Surrogate-model predictions

## diamond, oxygen substituting for carbon next to a chromium interstitial
estimated HSE06 results
remark: shallow levels aren't counted
+2/+1 thermodynamic level (from VBM): 0.52 eV

## polar orthorhombic HfO2, Ag on Hf's site next to Al on Hf's site
estimated HSE06 results
remark: shallow levels aren't counted
0/-1 level relative to the VBM: 0.99 eV

## InGaZnO4 (P2/m), Nb on Zn's site next to interstitial F, an ordered alloy
surrogate HSE06 results
remark: shallow levels aren't counted
transition level below conduction band (+1/0): 0.06 eV

## GaN, 0 state of interstitial Zn atoms, wurtzite
ML-r2SCAN results
migration barrier: 0.73 eV

## alpha-Al2O3, As in place of one O atom next to the O vacancy
ML-estimated HSE06 results
stabilization energy of the pair in As_O(+2) + v_O(+2) → As_O–v_O(+4): -0.02 eV

## bixbyite Y2O3, Hf_Y-Zn_Y complex
ML-estimated HSE06 results
remark: shallow levels aren't counted
E(+2/+1) − E_VBM: 0.62 eV

## wurtzite AlN, interstitial N as a nearest neighbour of substitutional Mg on the Al site
ML-estimated HSE06 results
reaction energy gain for Mg_Al(-1) + N_i(-3) → Mg_Al–N_i(-4): -1.18 eV

## hexagonal La2O3, single C atom replacing La in the first coordination shell of I substituting for O
ML-estimated HSE06 results
binding energy (Fermi level at mid-gap): 1.86 eV

## hafnon (HfSiO4), one Fe atom in an interstitial position adjacent to one As atom in place of a host O atom
estimated HSE06 results
binding energy (positive if they attract) (Fermi level at the valence band's top): -3.21 eV

## zinc-blende ZnSe, Cu interstitial immediately neighbouring the Se vacancy
estimated HSE06 results
stabilization energy of the pair in v_Se(+2) + Cu_i(+1) → v_Se–Cu_i(+3): -0.47 eV

## LiTaO3 (R3c), interstitial Ru, q = 0, rhombohedral
estimated r2SCAN results
kinetic barrier to long-range diffusion: 1.19 eV

## α-quartz SiO2, nearest-neighbour configuration of a vacancy on the Si sublattice and Mg at a site normally held by Si
estimated HSE06 results
energy lowering upon pairing, Mg_Si(-2) + v_Si(0) → Mg_Si–v_Si(-2): 2.12 eV

## BeO, +2 state of interstitially diffusing S, wurtzite
surrogate r2SCAN results
rate-limiting migration barrier: 1.9 eV

## GaSb (F-43m), Ti hopping via vacancies, zinc-blende, on Ga's site, paired with a vacancy of Ga, charge +1
surrogate HSE06 results
activation energy for migration: 1.82 eV

## 4H-SiC, nearest-neighbour pair of the In-on-C substitution and the O_C substitutional defect
surrogate HSE06 results
binding energy (positive if they attract) (between neutral defects): 2.25 eV

## bulk 2H-WSe2, N on Se's site next to Na on W's site
ML-HSE06 results
binding energy of the neutral pair: 0.89 eV

## zinc-blende InP (F-43m), Zn on In's site next to interstitial O
surrogate HSE06 results
binding energy (positive if they attract) (Fermi level at mid-gap): 0.12 eV

## 2H-MoS2 (P63/mmc), B_Mo substitution paired with a germanium atom occupying a molybdenum site
surrogate HSE06 results
binding energy of the pair in charge state -3: -0.18 eV

## anatase TiO2, first-neighbour pair formed by the In_Ti substitutional defect and substitutional N on the O site
ML-HSE06 results
energy lowering upon pairing, In_Ti(-1) + N_O(+7) → In_Ti–N_O(+6): 0.85 eV

## orthorhombic Si2N2O, K_i defect with N on the O sublattice as its nearest neighbour
ML-HSE06 results
binding energy (positive if they attract) (N_O(0) + K_i(+1) → N_O–K_i(+1)): 0.17 eV

## HfZrO4 (Pc), Ge on Zr's site next to Y on Hf's site, an ordered alloy
ML-predicted HSE06 results
fixed-charge binding energy for Ge_Zr(+1) + Y_Hf(-1) → Ge_Zr–Y_Hf(0): 0.39 eV

## Si-I, extra, interstitial Na atom beside substitutional P on the Si sublattice
surrogate HSE06 results
Fermi-level-dependent binding energy at the conduction band's bottom: 0.07 eV

## rutile SnO2, Fe_Sn with a neighbouring V_Sn carrying total charge -3
ML-HSE06 results
migration barrier: 2.94 eV

## zinc-blende ZnTe, Ge replacing a Zn atom next to a Zn atom at an interstitial site
ML-HSE06 results
remark: shallow levels aren't counted
ε(+2/0) referenced to the valence band edge: 1.31 eV

## monoclinic Ga2O3, Re_Ga-Sc_Ga pair
ML-predicted HSE06 results
binding energy for Re_Ga(0) + Sc_Ga(0) → Re_Ga–Sc_Ga(0): 0.11 eV

## wurtzite ZnO (P63mc), As_Zn-V_O complex
ML-estimated HSE06 results
stabilization energy of the pair in As_Zn(+1) + v_O(0) → As_Zn–v_O(+1): 0.7 eV

## bixbyite In2O3 (Ia-3), P_In-Zr_In complex
ML-estimated HSE06 results
remark: shallow levels aren't counted
+3/+1 level relative to the VBM: 2.24 eV

## TiSi2, Ti-site Te with an adjacent Ti vacancy, C54
surrogate r2SCAN results
long-range migration barrier: 4.22 eV

## ZrSiO4, vacancy-mediated C_O (V_O partner) with charge +2, zircon-type
ML-predicted r2SCAN results
hopping barrier for long-range diffusion: 2.23 eV

## TiC, substitutional F on the C sublattice diffusing with a C vacancy, rock-salt
estimated r2SCAN results
rate-limiting migration barrier: 3.4 eV

## beta-Si3N4, C on Si's site next to Fe on Si's site
surrogate HSE06 results
remark: shallow levels aren't counted
position of the -2/-4 level above the VBM: 4.95 eV

## orthorhombic YF3, Pt(i) in the 0 charge state
ML-estimated r2SCAN results
migration barrier: 1.14 eV